Estimates, from a fitted model

ML-estimated elastic stiffness c_11 [GPa]:
ZrYb is 72
Mg0.36PbNb0.64O3 is 154
Ni3PdF10 is 117
LaCu is 65
BaSr6N3F5 is 105
Cu0.97Au0.03 is 173
BaAgF3 is 94
Pb3CoNb2O9 is 165
Pr0.7Dy0.3 is 55
Ta0.92W0.08 is 290
Mn0.25V0.75 is 261
Fe0.48Ni1.52 [Fm-3m] is 234
CeMg1.9Zn0.1Cu9 is 143
ZrSb3 is 144
TmSBr is 77
K2PdBr6 is 22.2